Formula, Theory, Remark, Formation energy [eV/atom]
"amorphous germanium-antimony-tellurium (15 at.% Ge, 32 at.% Sb and 53 at.% Te)", ML-r²SCAN+rVV10, a learned potential made the glass, 0.04
amorphous Cr at 3.254 g/cm³, ML-r²SCAN+rVV10, a learned potential made the glass, 0.43
amorphous Cu44Hf56 at 2.342 g/cm³, ML-r²SCAN+rVV10, a learned potential made the glass, 0.05
"amorphous germanium-silicon-sulfur (39 at.% Ge, 29 at.% Si and 32 at.% S)", ML-r²SCAN+rVV10, a learned potential made the glass, -0.13
a-Ga-Sn-Zr-In-O (cation ratio Ga:Sn:Zr:In = 42:37:17:4), ML-r²SCAN+rVV10, a learned potential made the glass, -2.18
"calcium-zirconium-iron amorphous alloy (56 at.% Ca, 31 at.% Zr and 13 at.% Fe)", ML-r2SCAN meta-GGA, a learned potential made the glass, 0.20
a-Te-Pb-La-O (cation ratio Te:Pb:La = 44:36:20), ML-r²SCAN+rVV10, a learned potential made the glass, -1.72
amorphous Ba-doped HfO2 (9 cation % Ba), ML-r²SCAN+rVV10, a learned potential made the glass, -3.71
a-Te24.5Si13Y2O25.4N35.1, ML-r²SCAN+rVV10, a learned potential made the glass, -0.98
amorphous Hf92Nb6Al2 oxide, ML-r²SCAN+rVV10, a learned potential made the glass, -3.67
amorphous germanium-selenium (45 at.% Ge and 55 at.% Se), ML-r²SCAN+rVV10, a learned potential made the glass, -0.16
a-Ba-Ti-La-Nb-O (cation ratio Ba:Ti:La:Nb = 52:28:12:8), ML-r²SCAN+rVV10, a learned potential made the glass, -3.31